Estimates, from a fitted model

Columns: ML-estimated C_33 [GPa]; ML-estimated hardness [gigapascals]; ML-estimated modulus of rigidity [GPa]; ML-estimated thermal conductivity λ [W/mK]
Ni3Hg 230 2.5 49.2 30
PtC₃ (platinum carbide) 240 14 63 32
BaBrCl 50 0.49 14.7 1.0
As2Ni14.55Pd0.45 270 3.5 67 25
Tm₂Cd₂Ga intermetallic 100 3.0 38.8 17
Yb₃BTeO₉ 240 10 67 3.4
Li₀.₇Te₀.₃ (lithium telluride) 50 1.4 18.6 4.5
BaNa₂Cr₂O₈ (barium sodium chromium oxide) 80 2.9 22.1 2.1